Rough figures, taken from calculations and perturbed at random

monoclinic HfO2, interstitial F atom as a nearest neighbour of N substituting for O by approximate HSE06 (remark: N_O–F_i(+3) can rearrange into a lower defect; the host may rearrange around N_O–F_i(+3); N_O–F_i(+2) can rearrange into a lower defect; the host may rearrange around N_O–F_i(+2); N_O–F_i can rearrange into a lower defect) => (+3/+2) level measured from the valence band maximum 1.82 eV
3C-SiC, complex of substitutional N on the C sublattice and a C vacancy by approximate HSE06 => stabilization energy of the pair in N_C(+1) + v_C(+1) → N_C–v_C(+2) -0.65 eV